Machine-learning estimates, not calculations

compound	system	theory	activation energy for migration [eV]
4H-SiC	Nb atom at an interstitial site in charge state +1	ML-predicted HSE06	3.02